Machine-learned estimates follow: all values approximate what the named method would give, and none is a calculation or measurement. Some random noise has been added.

If you need the relaxed interfacial work of separation for the Ni(111)/Ta-terminated tungsten carbide-type TaN(0001) stack with 3.0 aluminum atoms per square nanometre between the layers (remark: not checked against measurements), ML-predicted r²SCAN gives 5.5 J/m².
The table lists the ML-predicted r²SCAN best-site segregation energy (interface minus semiconductor interior) for a single molybdenum interstitial at the boundary between Si(111) and a film of AgZn (remark: an idealized interface) as about -1.3 eV.
For the relaxed separation energy per unit area of an interface holding a sheet density of 1.3e15 carbon atoms per cm² between La(111) and PdSi(011) (remark: this method has passed no lab check, and failed one on pairs that react), ML-predicted r²SCAN+rVV10 yields 1.3 J/m².
The ML-predicted HSE06 result for the association energy for neutral defects (positive = bound) of the O-Se pair (Oᵢ–Se_Ge) in zinc-blende Si₀.₅Ge₀.₅ (an ordered alloy) is 1.1 eV.
The ML-predicted r²SCAN number for the segregation energy (negative when the best interface site is more stable than a site inside the semiconductor) of gallium at a site normally held by Ge where PtGe2 meets Ge(111) (remark: an idealized interface) is 0.0 eV.
The entry for the Al_i–Sb_O pair in θ-alumina records the ML-predicted HSE06 pair binding energy (positive means attraction) for neutral pair from neutral constituents as about 3.59 eV.
Estimated relaxed film-substrate work of separation for Ni(001) on PdCoO2(01-12) with 0.59 ML of oxygen where the two meet (remark: not checked against measurements) (ML-predicted r²SCAN): 1.37 J/m².
In ML-predicted HSE06, the binding energy (positive if they attract) (between neutral defects) associated with F on As's site next to Se on As's site in zinc-blende AlAs (F-43m) is 0.25 eV.
With ML-predicted r²SCAN+rVV10, the relaxed separation work (lower of the values for leaving the impurity on the film or on the substrate) for the interface between Pt(001) and La2SiO5(100) containing boron impurities at 3.8e14 cm⁻² (remark: this method failed a lab check: a work of adhesion's change between two substrates) is 1.5 J/m².
What does ML-predicted HSE06 give for the binding energy of the complex (neutral defects, positive means attraction) of B on Si's site next to Cu on Ge's site in zinc-blende SiGe (F-43m, an ordered alloy)? 0.04 eV.
Note on tin on a host lattice site in the interfacial region of Mo (bcc)/Ge(110) (remark: an idealized interface): segregation energy (energy change on moving the dopant from inside the semiconductor to its most stable interface site) with ML-predicted r²SCAN is about -0.6 eV.
Applied to phosphorus on the Si sublattice at the ScGe (CrB type)/Si(100) interface (remark: an idealized interface), ML-predicted r²SCAN gives the dopant segregation energy as -1.49 eV.
The ML-predicted HSE06 result for the cumulative binding energy of the dopant-decorated vacancy ZnB2V in diamond cubic silicon (Fd-3m) (remark: all defects neutral) is 2.6 eV.
